A fitted model's guesses.

| formula | theory | work per unit area to rigidly separate the interface [J/m²] |
|---|---|---|
| monolayer WSSe (S side down) on PtTe | ML-r2SCAN+rVV10 | 0.3 |